According to ML-HSE, an oxygen self-interstitial in rhombohedral Sr7Hf(CO3)6 in R-3 (remark: further charges may be stable) has an E(0/−) - E_VBM of 1.91 eV.
At the ML-r2SCAN with HSE06 band edges level, a nitrogen dopant on a selenium site in tetragonal Pr2Bi7SbSe16 in P-4n2 (remark: further charges may be stable; 4f levels left out) shows an E(0/−) - E_VBM of 0.11 eV.
According to ML-r2SCAN with HSE06 band edges, an iron dopant on a gallium site in monoclinic GaAl2N3 in Cm (remark: further charges may be stable) has an E(0/−) - E_VBM of 3.60 eV.
At the ML-r2SCAN with HSE06 band edges level, Rb vacancy in RbHoP2O7 in P21/c (remark: further charges may be stable; 4f levels left out) shows an E(0/−) - E_VBM of 1.60 eV.
At the ML-HSE level, a fluorine self-interstitial in monoclinic Ag2ZnF8 in P21/c (remark: further charges may be stable) shows an E(0/−) - E_VBM of 2.16 eV.
According to ML-r2SCAN with HSE06 band edges, Cl vacancy in GdOCl in P4/nmm (remark: further charges may be stable) has an E(0/−) - E_VBM of 5.34 eV.
According to ML-r2SCAN+rVV10 with HSE06 band edges, a lithium dopant on a cadmium site in stannite Ag2CdSnS4 (remark: further charges may be stable) has an E(0/−) - E_VBM of 0.06 eV.
According to ML-r2SCAN with HSE06 band edges, an aluminum dopant on a tin site in tetragonal Be2SnSiAs4 in I-4 (remark: further charges may be stable) has an E(0/−) - E_VBM of 0.03 eV.
At the ML-HSE level, N on Se's site in Mg2GeSe4 in Pnma (remark: further charges may be stable) shows an E(0/−) - E_VBM of 0.40 eV.
At the ML-r2SCAN+rVV10 with HSE06 band edges level, P on Se's site in Zn4TeSe3 in R3m (remark: further charges may be stable) shows an E(0/−) - E_VBM of 0.05 eV.
According to ML-r2SCAN with HSE06 band edges, a titanium dopant on a niobium site in tetragonal NbO(AsO4) in P4/n (remark: further charges may be stable) has an E(0/−) - E_VBM of 1.52 eV.
According to ML-r2SCAN with HSE06 band edges, a scandium dopant on an oxygen site in NaGaSi2O6 clinopyroxene (remark: further charges may be stable) has an E(0/−) - E_VBM of 4.93 eV.